NaFeW₃Se₂O₁₆ [C2/m] / ML-HSE / optical permittivity ε_opt: 4.28
non-crystalline Al₁₉Bi₁₃.₆Zr₆.₂O₆₁.₂ / ML-r²SCAN+rVV10 (remark: a learned potential made the glass) / elastic modulus: 90 GPa
ScTi₃Cu₃Pt₉ [P4/mmm], neutral Cu vacancy, in the copper-rich limit / ML-r²SCAN / formation energy: 0.88 eV
Cu(111)/RhSi(110) (FeSi structure) / ML-r²SCAN+rVV10 (remark: this method failed a lab check) / ideal work of separation: 2.98 J/m^2
ordered In₀.₅Ga₁.₅Se₃ [P1̄], Mg incorporated on the Ga sublattice / an ML model of the study of a defect (r²SCAN, against HSE06's band edges, with one trapped carrier's self-interaction removed) (remark: further charges may be stable) / formation energy of the defect with the Fermi level at mid-gap, under growth conditions that favour it: 0.50 eV
Cu₂ZnO₂ [I4/mmm] / ML-r²SCAN / r2SCAN electronic dielectric constant: 5.74
ordered CdTe₀.₂₅S₀.₇₅ [Pmm2], Cd vacancy / ML-HSE (remark: further charges may be stable) / (0/−) level relative to the valence band maximum: 0.62 eV
Ba4OF6 [P63mc], (10-12) surface / ML-r²SCAN / ionisation energy: 4.14 eV
CsAsSe₃ [C2/m] / ML-HSE / predicted E_gap: 1.66 eV
PtSnSe [Pca21], N on Se's site, in the growth that favours it most / ML-r²SCAN with HSE06 band edges (remark: further charges may be stable) / formation energy for E_F in the middle of the band gap: 4.27 eV
Ca₂ZnPdO₅ [Cmc2₁], antisite Zn on the Pd sublattice / ML-HSE (remark: further charges may be stable) / (0/−) level relative to the valence band maximum: 0.39 eV
Zr2PdPtAlSb [R3m], neutral Pt vacancy, Pt-rich / ML-r²SCAN / formation energy: 4.53 eV